According to ML-r2SCAN+rVV10 with HSE06 band edges, platinum manganese (110) deposited on YNiBi(110) (remark: this method failed a lab check) has an electron barrier of 0.11 eV.
According to ML-hybrid DFT (HSE06), tetragonal HfCu$_4$Se$_4$ (I$\bar{4}$2m, no. 121) has an electronic permittivity of 7.13.
According to ML-hybrid DFT (HSE06), the (001) face of triclinic V$_3$AgO$_8$ (P$\bar{1}$, no. 2) (from the bulk band edges) has an ionization potential of 7.42 eV.
According to ML-r2SCAN+rVV10, bilayer In2Te2Se (remark: this method failed a lab check) has a work of separation of 0.247 J/m².
At the ML-r2SCAN+rVV10 level, Ru(0001) on TiSi-ended Ti5Si3(0001) (Mn5Si3 structure) (remark: this method failed a lab check) shows a work of separation of 4.69 J/m².
According to ML-DFT (r2SCAN), the (100) surface of Hf2MnOs (Fm-3m) has a surface energy of 2.36 J/m2.
According to ML-r2SCAN with HSE06 band edges, antisite P on the Cu sublattice in monoclinic Cu$_3$P$_{11}$ (Cm, no. 8) (in the growth that favours it most) (remark: further charges may be stable) has a formation energy with Fermi level in mid gap of 1.88 eV.
At the ML-DFT (r2SCAN) level, amorphous Hf$_{0.73}$Al$_{0.11}$B$_{0.16}$ (remark: a learned potential made the glass) shows a formation energy of -0.13 eV/atom.